Within ML-r²SCAN+rVV10, the MoSi$_{2}$(101)/Rh(001) interface (remark: this method failed a lab check) is found to have a work of separation of 5.10 J m-2.
the Bi$_{2}$O$_{3}$(−101)/Cr(110) interface was studied in ML-r²SCAN+rVV10 (remark: this method failed a lab check), where its work of separation equals 2.20 J m-2.
Within ML-r²SCAN+rVV10, the N-terminated Ti$_{3}$AlN(111)/Al$_{3}$Sc(111) interface (remark: this method failed a lab check) is found to have a work of separation of 2.85 J m-2.
Within ML-r²SCAN+rVV10, Sb(0001) on LaAlO3(11−20) (rhombohedral perovskite structure) (remark: this method failed a lab check) is found to have a work of separation of 0.40 J m-2.
Within ML-r²SCAN+rVV10, the InTaO$_{4}$(010)/Ag(001) interface (remark: this method failed a lab check) is found to have a work of separation of 1.02 J m-2.
the Na$_{2}$O(111)/Hf(0001) interface was studied in ML-r²SCAN+rVV10 (remark: this method failed a lab check), where its work of separation equals 0.54 J m-2.
Within ML-r²SCAN+rVV10, the Ta$_{2}$O$_{5}$(100)/La(111) interface (remark: this method failed a lab check) is found to have a work of separation of 2.10 J m-2.
Within ML-r²SCAN+rVV10, the TiC(110)/Fe(110) interface (remark: this method failed a lab check) is found to have a work of separation of 4.92 J m-2.
the Pt$_{2}$Si(100)/Cu(001) interface was studied in ML-r²SCAN+rVV10 (remark: this method failed a lab check), where its work of separation equals 3.22 J m-2.
the CeO$_{2}$(111)/Ga(010) interface was studied in ML-r²SCAN+rVV10 (remark: this method failed a lab check), where its work of separation equals 1.21 J m-2.
Within ML-r²SCAN+rVV10, the N-terminated Ta$_{2}$N(0001)/Ru(0001) interface (remark: this method failed a lab check) is found to have a work of separation of 3.07 J m-2.
Within ML-r²SCAN+rVV10, the B-terminated W$_{2}$B(001)/Zn(0001) interface (remark: this method failed a lab check) is found to have a work of separation of 1.98 J m-2.